Estimates, from a fitted model

For each compound: ML-estimated Debye θ [K]; ML-estimated thermal conductivity [W/(m K)]; ML-estimated highest zone-centre phonon frequency [cm⁻¹]; ML-estimated volume per atom V₀ [Å^3]
Fe0.15Os0.85B2 is 554 27.4 818 8.94
ZrMnGe is 412 5.9 291 16.56
Ta2GaPt3 is 252 9.0 231 15.61
Cu5Al8 is 447 78 346 14.91
NiAs0.94N0.06 is 336 17.8 365 13.91
Ge0.65Pt0.35Te2 is 180 1.45 215 27.5
EuRh2Ga2 is 235 19.8 248 18.61
SeAs2 is 228 2.28 269 23.4
Mg13Pd3 is 333 59 303 20.2
LaIr2P2 is 302 11.3 424 17.38
La3Ir4Sn13 is 239 10.2 202 23.3
Nb0.98Pd0.02 is 271 41.0 222 18.02
SrGa0.5Al0.5Ge is 281 11.9 336 25.0
Ba2Co2Sb2OF2 is 239 4.25 426 20.3
HfGeRu2 is 406 8.1 222 14.76
Pr2Ni5H2 is 287 21.3 673 13.19